Machine-learning estimates, not calculations

estimated r2SCAN+rVV10 run on 413 MAX phase AlTi4N3 (0001)/monoclinic InTaO4 (110) interface (remark: this method failed a lab check: work of separation) finished: ideal work of separation (W_sep) = 3.17 J m⁻²
estimated r2SCAN+rVV10 run on bcc Ta (100)/tetragonal CdSnP2 (110) interface (remark: this method failed a lab check: work of separation) finished: ideal work of separation (W_sep) = 3.52 J m⁻²
estimated r2SCAN+rVV10 run on Fm-3m Ca(100) on I4/mcm Cr5B3(101) finished: ideal work of separation (W_sep) = 2.62 J m⁻²
estimated r2SCAN+rVV10 run on cubic TiIr3 (111)/hexagonal MoTe2 (0001) interface (remark: this method failed a lab check: work of separation) finished: ideal work of separation (W_sep) = 1.61 J m⁻²